Machine-learning estimates, not calculations

## wurtzite AlN, interstitial Li next to interstitial Ni
ML-predicted HSE06 results
binding energy (positive if they attract) (Fermi level at mid-gap): 0.29 eV

## wurtzite GaN, interstitial Be next to interstitial Co
surrogate HSE06 results
binding energy (positive if they attract) (Be_i(+2) + Co_i(+1) + 2 e⁻ → Be_i–Co_i(+1)): 0.05 eV

## monoclinic ZrO2 (P21/c), Sn at a Zr site beside Ca in place of one Zr atom
ML-predicted HSE06 results
energy lowering upon pairing, Ca_Zr(0) + Sn_Zr(0) → Ca_Zr–Sn_Zr(0): 0.41 eV

## θ-Al2O3, Fe_Al-Na_i complex
surrogate HSE06 results
neutral complex dissociation energy: 3.52 eV

## 4H-SiC (P63mc), nearest-neighbour pair of the Mg_C substitutional defect and K occupying one C site
ML-estimated HSE06 results
binding energy for all-neutral constituents: 2.84 eV

## wurtzite ZnO, Ba_Zn-Co_i pair
ML-HSE06 results
reaction energy gain for Ba_Zn(0) + Co_i(+3) → Ba_Zn–Co_i(+3): 0.05 eV

## monoclinic HfO2, single I atom replacing O and a vacancy on the Hf sublattice on neighbouring sites
ML-estimated HSE06 results
energy released by the reaction I_O(+1) + v_Hf(-2) → I_O–v_Hf(-1): 5.21 eV

## α-quartz SiO2, Na at a Si site paired with a Zr_Si substitution
ML-predicted HSE06 results
reaction energy gain for Na_Si(-2) + Zr_Si(0) → Na_Si–Zr_Si(-2): 0.59 eV

## β-Ga2O3 (C2/m), Ni on Ga's site next to Sn on Ga's site
estimated HSE06 results
binding energy (attraction positive) for Ni_Ga(-1) + Sn_Ga(+1) → Ni_Ga–Sn_Ga(0): 0.39 eV

## bulk hexagonal BN, complex of As substituting for B and an extra, interstitial Co atom
ML-HSE06 results
pair binding energy (As_B(+2) + Co_i(+1) → As_B–Co_i(+3)): -1.82 eV

## rhombohedral LaAlO3, V_Al-Li_i pair
estimated HSE06 results
charge-conserving binding energy for v_Al(+1) + Li_i(+1) → v_Al–Li_i(+2): 1.39 eV

## InGaZnO4 (P2/m), one Sb atom in place of a host In atom and the V_O defect side by side, an ordered alloy
ML-HSE06 results
reaction energy gain for Sb_In(+2) + v_O(0) → Sb_In–v_O(+2): 0.39 eV